Estimated by a model fitted to DFT

* Cu(001) on a Si-terminated W5Si3-type Mo₅Si₃(110) substrate: estimated r2SCAN+rVV10 (remark: this method has passed no lab check, and failed one on pairs that react) interfacial work of separation 3.18 J/m²
* rhombohedral KLaS₂(0001)/cubic ZnTe(111)B junction: estimated r2SCAN+rVV10 interfacial work of separation 0.55 J/m²
* hexagonal Ti(10-11)/rhombohedral InSe(0001) junction: estimated r2SCAN+rVV10 (remark: this method failed a lab check: work of separation) interfacial work of separation 2.39 J/m²
* CuAu(101) on a Pb-terminated tetragonal perovskite-type PbTiO₃(100) substrate: estimated r2SCAN+rVV10 (remark: this method failed a lab check: a work of adhesion's change between two substrates) interfacial work of separation 0.73 J/m²
* tetragonal FePt(101)/orthorhombic YGe(111) junction: estimated r2SCAN+rVV10 interfacial work of separation 2.76 J/m²
* cubic Laves phase NdMg₂(111)/hexagonal YGa₂(10-11) junction: estimated r2SCAN+rVV10 interfacial work of separation 2.04 J/m²
* Fm-3m LaMg3(100) on P-3m1 Pr2O3(01-11): estimated r2SCAN+rVV10 (remark: this method failed a lab check: work of separation) interfacial work of separation 1.15 J/m²
* tetragonal ZrS(001)/tetragonal TiGa₃(112) junction: estimated r2SCAN+rVV10 interfacial work of separation 1.61 J/m²
* B2 TlCl(100)/monoclinic Cu₂GeS₃(010) junction: estimated r2SCAN+rVV10 interfacial work of separation 0.44 J/m²
* anti-ThCr2Si2-type Gd₂BiO₂(001)/hexagonal Sc₅Ge₃(10-10) junction: estimated r2SCAN+rVV10 interfacial work of separation 2.32 J/m²
* cubic RbI(110)/hexagonal SrIn₂P₂(0001) junction: estimated r2SCAN+rVV10 interfacial work of separation 0.5 J/m²
* tetragonal Zr₅Te₄(110)/orthorhombic ScGe₂(010) junction: estimated r2SCAN+rVV10 interfacial work of separation 1.51 J/m²
* Pm-3m YAg(110) on P4/nmm CaHI(001): estimated r2SCAN+rVV10 (remark: this method failed a lab check: work of separation) interfacial work of separation 0.35 J/m²
* tetragonal VNi₃(001)/cubic Na₂Se(111) junction: estimated r2SCAN+rVV10 (remark: this method failed a lab check: work of separation) interfacial work of separation 0.65 J/m²
* CrB-type TaB(111)/hexagonal PdTe(10-10) junction: estimated r2SCAN+rVV10 interfacial work of separation 2.12 J/m²
* ε-Ni₃N(11-21)/cubic Ir(111) junction: estimated r2SCAN+rVV10 interfacial work of separation 4.56 J/m²
* P-421m BaTe3(001) on F-43m AlP(100): estimated r2SCAN+rVV10 interfacial work of separation 1.73 J/m²
* trigonal Co₂AlSi₂(0001)/tetragonal Pt₂Si(112) junction: estimated r2SCAN+rVV10 interfacial work of separation 2.73 J/m²
* Fm-3m La(100) on R32 Ni3S2(10-11): estimated r2SCAN+rVV10 interfacial work of separation 2.9 J/m²
* Im-3m W(110) on Pm-3m Pd3Sn(110): estimated r2SCAN+rVV10 interfacial work of separation 4.31 J/m²
* fcc Cu(110)/tetragonal SrHBr(001) junction: estimated r2SCAN+rVV10 (remark: this method failed a lab check: work of separation) interfacial work of separation 0.41 J/m²
* ReO3-type UO₃(110)/orthorhombic LaRhO₃(001) junction: estimated r2SCAN+rVV10 interfacial work of separation 2.59 J/m²
* I4/mcm Co2B(110) on C2/m Ni3Sn4(100): estimated r2SCAN+rVV10 interfacial work of separation 3.95 J/m²
* β-Co(111)/rhombohedral Ca₂AsI(0001) junction: estimated r2SCAN+rVV10 (remark: this method failed a lab check: work of separation) interfacial work of separation 0.47 J/m²
* Fm-3m ScB12(110) on Fm-3m Al(110): estimated r2SCAN+rVV10 interfacial work of separation 2.55 J/m²
* Na(110) on a Ti-terminated 211 MAX-type Ti₂AlN(0001) substrate: estimated r2SCAN+rVV10 (remark: this method has passed no lab check, and failed one on pairs that react) interfacial work of separation 1.57 J/m²
* hexagonal Ru₇B₃(0001)/hexagonal WN(0001) junction: estimated r2SCAN+rVV10 interfacial work of separation 6.69 J/m²
* Pnma TiSi(210) on P42/mnm MoO2(001): estimated r2SCAN+rVV10 interfacial work of separation 2.65 J/m²
* orthorhombic CuTe(001)/tetragonal Sn(100) junction: estimated r2SCAN+rVV10 interfacial work of separation 0.39 J/m²
* monoclinic Zn₂V₂O₇(111)/orthorhombic MoO₃(100) junction: estimated r2SCAN+rVV10 interfacial work of separation 0.25 J/m²
* Mg(0001) on an anti-rutile-type Ti₂N(110) substrate: estimated r2SCAN+rVV10 (remark: this method has passed no lab check, and failed one on pairs that react) interfacial work of separation 2.2 J/m²
* trigonal Pr₂O₃(0001)/hexagonal K₃P(10-10) junction: estimated r2SCAN+rVV10 interfacial work of separation 0.37 J/m²